Machine-learning estimates for known or invented materials

ML-DFT (r2SCAN) run on PbLi2SiSe4 (010) in No. 8 finished: ΔE_ads(NH2) at the r²SCAN level = 0.38 eV
ML-RPBE run on NiAu2As2 in Pbam, (010) surface finished: RPBE adsorption energy of N = 2.10 eV
ML-RPBE run on PdLa2As2 (10-10) in No. 194 finished: RPBE adsorption energy of H = -0.22 eV
ML-RPBE run on MnHg2K5Ge2Te10 (010) in No. 5 finished: RPBE adsorption energy of H = 0.43 eV
ML-RPBE run on SrFeSi in P4/nmm, (001) surface finished: RPBE adsorption energy of H = -0.12 eV
ML-RPBE run on Ir16S7 (110) in No. 217 finished: RPBE adsorption energy of H = -0.49 eV
ML-DFT (r2SCAN) run on AuIr4InGd3Ce3 (100) in No. 119 finished: ΔE_ads(CO) at the r²SCAN level = -2.11 eV
ML-RPBE run on Ni2Mn3 (100) in No. 12 finished: RPBE adsorption energy of S = -2.19 eV
ML-RPBE run on AuFe12V3C4 (001) in No. 111 finished: RPBE adsorption energy of H = -0.30 eV
an ML model of the study of adsorption in HSE06+D4 (starting from r²SCAN's structures) run on Fe8W3Nb (01-11) in No. 156 finished: O adsorption energy (HSE06+D4) = -2.09 eV
an ML model of the study of adsorption in HSE06+D4 (starting from r²SCAN's structures) run on Np4Cu3Si3AgGe in P63/mmc, (10-12) surface finished: F adsorption energy (HSE06+D4) = -2.41 eV
ML-RPBE run on VAlBr8 (101) in No. 63 finished: RPBE adsorption energy of C = 4.39 eV